Estimated by a model fitted to DFT

{"compound": "Fm-3m TiC(100) on Fm-3m NdTe(100)", "method": "surrogate r²SCAN+rVV10", "separation work [J m⁻²]": 1.4}
{"compound": "Nb3Au(111)/Li3As(0001) interface", "method": "surrogate r²SCAN+rVV10", "remark": "this method failed a lab check: work of separation", "separation work [J m⁻²]": 2.04}
{"compound": "CuAu(001)/TiTc(110) interface", "method": "surrogate r²SCAN+rVV10", "separation work [J m⁻²]": 3.92}
{"compound": "Hf2Ge(101)/CaMg2As2(10-11) interface", "method": "surrogate r²SCAN+rVV10", "remark": "this method failed a lab check: work of separation", "separation work [J m⁻²]": 1.44}
{"compound": "InNbO4(110)/cubic C(110) interface", "method": "surrogate r²SCAN+rVV10", "separation work [J m⁻²]": 1.36}
{"compound": "P-3m1 Co2AlSi2(01-11) on P63/mmc K3As(0001)", "method": "surrogate r²SCAN+rVV10", "remark": "this method failed a lab check: work of separation", "separation work [J m⁻²]": 0.75}
{"compound": "Ti3B4(001)/MgB4(001) interface", "method": "surrogate r²SCAN+rVV10", "remark": "this method failed a lab check: work of separation", "separation work [J m⁻²]": 3.04}
{"compound": "Pnma Cr3C2(101) on Cmc21 BaMgF4(010)", "method": "surrogate r²SCAN+rVV10", "remark": "this method failed a lab check: work of separation", "separation work [J m⁻²]": 0.84}
{"compound": "Nb3Se4(10-10)/Sm2O2Te(103) interface", "method": "surrogate r²SCAN+rVV10", "remark": "this method failed a lab check: work of separation", "separation work [J m⁻²]": 1.04}
{"compound": "Fm-3m Au(111) on P4/nmm ThOS(001)", "method": "surrogate r²SCAN+rVV10", "remark": "this method failed a lab check: work of separation", "separation work [J m⁻²]": 0.81}
{"compound": "ZnF2(110) covered by Cd(0001)", "method": "surrogate r²SCAN+rVV10", "remark": "this method failed a lab check: a work of adhesion's change between two substrates", "ideal work of separation (W_sep) [J m⁻²]": 0.5}
{"compound": "YAg(110)/V2C(110) interface", "method": "surrogate r²SCAN+rVV10", "separation work [J m⁻²]": 3.31}